In place of calculations or measurements, all entries below give a machine-learned model's estimate of what the named method would yield. Some random noise has been added.

The estimated r²SCAN value of the interface segregation energy for scandium at an interstitial site at the V3Ge/silicon(111) interface (remark: an idealized interface) is -2.7 eV.
Modelling interstitial manganese at an interface site in the lead (fcc)/silicon(001) stack (remark: an idealized interface) with estimated r²SCAN, one finds that the interfacial segregation energy is -1.1 eV.
The estimated r²SCAN minimum segregation energy (interface minus semiconductor interior, at the most favourable site) for sulfur at an interstitial site at the buried interface of zirconium monogermanide (FeB type)-covered SiGe(110) (remark: an idealized interface) is -2.9 eV.
The estimated r²SCAN functional places the best-site segregation energy (interface minus semiconductor interior) for interstitial cobalt located at the germanium(001)/palladium monogermanide boundary (remark: an idealized interface) at -2.1 eV.
The value we adopt for the estimated r²SCAN energy of segregation (dopant at the optimal interface site minus dopant in the semiconductor) of the Cr_i defect located at the SiGe(110)/trimolybdenum silicide (A15) boundary (remark: an idealized interface) is -2.7 eV.
In estimated r²SCAN, the segregation energy (best interface site versus semiconductor bulk, negative values favour pile-up) associated with copper at an interstitial site at the Ti3Pt5 (relaxed from COD 1522192)/silicon(110) interface (remark: an idealized interface) is about -1.66 eV.
